| formula | symmetry | method | result |
|---|---|---|---|
| RbNaGeI₆ | P312 | ML-r2SCAN+rVV10 | valence-band separation E_v1 − E_v2 0.00 eV |
| C7H3NO4Pb | P21/c | ML-r2SCAN with spin–orbit coupling | r2SCAN E_g w/ SOC 3.0 eV |